Learned estimates of DFT results for real and hypothetical materials (not calculations).

At the ML-r2SCAN level, ScMgRbAs2F8 [I4/mmm] shows a static dielectric constant of 10.1.